Machine-learning estimates, not calculations

Compound  Space group  System  Method  Remark  Result
o-hafnium oxide  No. 29  complex formed by the vanadium interstitial and substitutional As on the O site  ML-predicted DFT-HSE06  shallow levels aren't counted  (-3/-4) level relative to the valence band maximum 5.93 eV
3C-SiC  F-43m  Bi on Si's site next to a vacancy of C  ML-predicted DFT-HSE06  shallow levels aren't counted  (+2/+1) level relative to the valence band maximum 0.95 eV